Machine-learning estimates, not calculations

ML-predicted r²SCAN+rVV10 run on delafossite PtCoO2(0001) on top of monoclinic TaON(100) (remark: this method failed a lab check: work of separation) finished: work of separation per unit area = 2.75 J/m^2
ML-predicted r²SCAN+rVV10 run on tetragonal NbP(101) on top of cubic AuZn(100) finished: work of separation per unit area = 2.58 J/m^2
ML-predicted r²SCAN+rVV10 run on Al(001) on N-ended MoN(11−20) (δ-MoN structure) (remark: this method has passed no lab check, and failed one on pairs that react) finished: interface separation energy = 1.97 J/m^2
ML-predicted r²SCAN+rVV10 run on Fm-3m NiSi2(111) on P63/mmc Tl(10-11) finished: work of separation per unit area = 1.2 J/m^2
ML-predicted r²SCAN+rVV10 run on pyrochlore Bi2Ru2O7(110) on top of cubic Nb3Pt(110) finished: work of separation per unit area = 4.76 J/m^2
ML-predicted r²SCAN+rVV10 run on antifluorite Na2Te(111) on top of trigonal SnSe2(0001) finished: work of separation per unit area = 0.26 J/m^2
ML-predicted r²SCAN+rVV10 run on CsCl-type NdHg(100) on top of hexagonal Ti2AlC(0001) finished: work of separation per unit area = 3.07 J/m^2
ML-predicted r²SCAN+rVV10 run on cubic MgAg(110) on top of perovskite KMgH3(110) (remark: this method failed a lab check: work of separation) finished: work of separation per unit area = 0.81 J/m^2